Estimated by a model fitted to DFT

When P63/mmc Nd(0001) on P63/mmc Re(10-10) is calculated with surrogate r2SCAN+rVV10, the W_sep is 3.52 J/m^2.
We ran surrogate r2SCAN+rVV10 on Fd-3m LuIr2(100) on C2/m Ni3Sn4(20-1) and found that its W_sep is 3.06 J/m^2.
When SrRuO3(010) (Pnma) grown on CaSnO3(010) (Pnma) is calculated with surrogate r2SCAN+rVV10 (remark: this method failed a lab check: work of separation), the W_sep is 3.02 J/m^2.
When Fm-3m La(100) on P-3m1 HfS2(0001) is calculated with surrogate r2SCAN+rVV10 (remark: this method failed a lab check: work of separation), the W_sep is 2.01 J/m^2.
When InSe(0001) (P63/mmc) grown on SiO2(110) (I-42d) is calculated with surrogate r2SCAN+rVV10, the W_sep is 0.65 J/m^2.
We ran surrogate r2SCAN+rVV10 on P63/mmc Co(10-10) on Pm-3m ScPt3(110) and found that its W_sep is 4.32 J/m^2.
We ran surrogate r2SCAN+rVV10 on Pt(100) (Fm-3m) grown on YOF(0001) (R-3m) (remark: this method failed a lab check: work of separation) and found that its W_sep is 0.46 J/m^2.
We ran surrogate r2SCAN+rVV10 on LaZn(110) (Pm-3m) grown on GaSe(0001) (P-6m2) (remark: this method failed a lab check: work of separation) and found that its W_sep is 0.68 J/m^2.